compound & symmetry & case & functional & remark & result \\
\hline
In0.875Ga0.125As/In0.8125Al0.1875As on InAs0.4375P0.5625(110) & - & - & ML-HSE06+SOC & this method failed a lab check & hole barrier from the first layer into the second 0.13 eV \\
MgRu$_{3}$Os$_{3}$Al$_{2}$Si$_{7}$ & P6$_{3}$mc, #186 & - & ML-r²SCAN+rVV10 & - & shear modulus 112 GPa \\
K2PbCuF8 & P-1 & Li on Pb's site & ML-HSE06 & further charges may be stable & transition level above valence band (0/-1) 1.73 eV \\
K$_{2}$SbF$_{7}$ & C2/c, #15 & - & ML-r²SCAN+U & - & mean electron mass 1.00 electron masses \\
HfMoSi & Pnma, #62 & - & ML-r2SCAN & - & shear modulus 113 GPa \\
SrSnV$_{2}$O$_{8}$ & C2/m, #12 & - & ML-r2SCAN & - & mean electron mass 2.9 electron masses \\
Pmn21 Cu2ZnSiS4(010) on Fm-3m SrO(100) & - & - & ML-r²SCAN+rVV10 with HSE06 band edges & - & valence offset (film less substrate) 0.36 eV \\
CuZnSbO$_{6}$ & P4$_{2}$nm, #102 & at 300 K & ML-r²SCAN+U & - & isotopically pure lattice thermal conductivity 12.3 W/(m K) \\
Sr$_{3}$Cr$_{2}$MoO$_{9}$ & P$\bar{3}$m1, #164 & - & ML-r²SCAN+U & - & bulk modulus 170 GPa \\
Cr5CoIr6 & Immm & neutral Co vacancy, Co-rich & ML-r2SCAN & - & defect formation energy 2.13 eV \\
amorphous Al0.8Sr0.2O1.4 on GaN & - & - & ML-r²SCAN with hybrid band edges & a learned potential made the glass; this method failed a lab check & electron barrier 2.40 eV \\
NaBe$_{2}$InSe$_{4}$ & I$\bar{4}$, #82 & - & ML-HSE06 & - & energy of formation -0.87 eV per atom \\
Ca$_{7}$SnO$_{8}$(0001) surface & R3, #146 & - & ML-r2SCAN & - & surface energy 0.68 J/m² \\
C$_{9}$F$_{7}$SbN$_{2}$ & P2$_{1}$, #4 & S$_{N}$ & ML-r²SCAN+rVV10 with HSE06 band edges & further charges may be stable & transition level above valence band (+1/0) 1.37 eV \\
YRhIrIn & F$\bar{4}$3m, #216 & - & ML-r2SCAN & - & predicted band gap 0.00 eV \\
Cu$_{5}$Ag$_{9}$F$_{19}$ & P2$_{1}$/m, #11 & - & ML-r2SCAN & - & shear modulus 12.8 GPa \\